Task: estimate the ML-r2SCAN+U and HSE06 result for Al3VIr2O9 in R32.
Answer: total infrared absorption intensity 14231 km/mol

Q: What does ML-r2SCAN+rVV10 and HSE06 give for GdOI in P4/nmm?
A: The total infrared absorption intensity is 1808 km/mol.

Task: estimate the ML-r2SCAN+rVV10 and r2SCAN result for Ag2MgGeSe4 in Cmc21.
Answer: total infrared absorption intensity 1296 km/mol

Task: estimate the ML-r2SCAN+U and HSE06 result for CdNiFe4O8 in R3m.
Answer: total infrared absorption intensity 10892 km/mol